This document contains no calculations or measurements, only machine-learned estimates of what each named method would give. Some random noise has been added.

The surrogate DFT-r2SCAN prediction for the relaxed adhesion energy (work per area to split the interface, minimized over which surface keeps the impurity) of an overlayer of TiN (001) on RuSi (110) with an amount of manganese equivalent to 1/4 ML at the buried interface (remark: not checked against measurements) is about 2.2 J/m².
This section concerns the interface between Cr (110) and tungsten carbide-structured TaN (10-10) containing 9.2e14 atoms/cm² of fluorine (remark: this method has passed no lab check, and failed one on pairs that react), whose interfacial work of separation in surrogate r2SCAN+rVV10 is 0.5 J/m².
The entry for the La (111)/Hf-terminated HfB$_2$ (0001) interface after the addition of nitrogen at 9.2 atoms per nm² (remark: this method has passed no lab check, and failed one on pairs that react) records the surrogate r2SCAN+rVV10 impurity-modified work of separation as about 3.4 J/m².
Entry for the Ir (111)/SrF$_2$ (110) boundary decorated with chlorine at an areal density of 9.6 nm^-2 (remark: not checked against measurements): surrogate DFT-r2SCAN relaxed work of adhesion = about 0.33 J/m².
The relaxed separation work obtained with surrogate DFT-r2SCAN for an interface holding zirconium at an areal density of 4.5 nm^-2 between Pd (111) and tetragonal zirconia-structured HfO$_2$ (101) (remark: not checked against measurements) is 1.4 J/m².
The surrogate r2SCAN+rVV10 functional places the interfacial work of separation for Au (111) on RuO$_2$ (110) with fluorine at a coverage of 0.40 ML where the two meet (remark: this method has passed no lab check, and failed one on pairs that react) at 1.22 J/m².
For Be (0001) bonded to YB$_2$ (10-11) with sulfur at a dose of 1.4e15 cm^-2 in between (remark: this method has passed no lab check, and failed one on pairs that react), we find the surrogate r2SCAN+rVV10 work of separation (relaxed, with the impurity staying on whichever surface gives the lower energy) to be about 2.5 J/m².
Checked the surrogate r2SCAN+rVV10 work of separation after relaxation for Mo (110) in contact with LaAlO$_3$ (10-14) across an interface containing titanium at 1/2 monolayer coverage (remark: this method failed a lab check: a work of adhesion's change between two substrates) and got about 1.95 J/m².
Within surrogate r2SCAN+rVV10, the interfacial work of separation (both surfaces relaxed, impurity retained by the one that binds it more strongly) for Cu (111) on corundum-structured Al$_2$O$_3$ (11-20) with sulfur at 0.42 monolayer coverage between them (remark: this method failed a lab check: a work of adhesion's change between two substrates) comes to 0.6 J/m².
In the surrogate DFT-r2SCAN description of W (110) in contact with Sr-terminated SrVO$_3$ (001) across an interface containing 6.9 atoms/nm² of boron (remark: not checked against measurements), the relaxed work of separation (impurity left on the energetically preferred surface) is 1.56 J/m².
Result for the Al (111)-on-Ti-terminated TiB$_2$ (0001) interface carrying 9.0 atoms of oxygen per square nanometre (remark: not checked against measurements), surrogate DFT-r2SCAN level, relaxed adhesion energy (work per area to split the interface, minimized over which surface keeps the impurity): 1.8 J/m².
If you need the relaxed adhesion energy (work per area to split the interface, minimized over which surface keeps the impurity) for a layer of Sn (100) on a substrate of α-cristobalite-structured SiO$_2$ (111) with nitrogen at a coverage of 0.42 ML sandwiched between them (remark: not checked against measurements), surrogate DFT-r2SCAN gives about 0.61 J/m².
The surrogate r2SCAN+rVV10 prediction for the relaxed separation energy per unit area of AlF$_3$ (01-12) coated with TiN (001), with 6.2e14 atoms/cm² of phosphorus at the boundary (remark: this method failed a lab check: a work of adhesion's change between two substrates) is 0.6 J/m².
For the Pb (001)/B-terminated NbB$_2$ (0001) interface after the addition of a sheet density of 5.0e14 carbon atoms per cm² (remark: not checked against measurements), the work of separation (relaxed, with the impurity staying on whichever surface gives the lower energy) at the surrogate DFT-r2SCAN level of theory is about 0.2 J/m².
The surrogate r2SCAN+rVV10 relaxed work of separation (cost per unit area of detaching the film, with the impurity on the more favourable face) for Nb (110) on Ti$_2$N (111) with carbon at a coverage of 0.19 ML where the two meet (remark: this method has passed no lab check, and failed one on pairs that react) is about 3.7 J/m².
The table lists the surrogate DFT-r2SCAN relaxed work of adhesion for the Li (110)/ZrN (001) stack with 1.1e15 atoms/cm² of boron between the layers (remark: not checked against measurements) as about 1.79 J/m².
Q: What is the surrogate r2SCAN+rVV10 relaxed work of separation for the interface between Co (0001) and WSi$_2$ (001) containing zirconium at 1/3 monolayer coverage (remark: this method has passed no lab check, and failed one on pairs that react)? A: about 2.91 J/m².
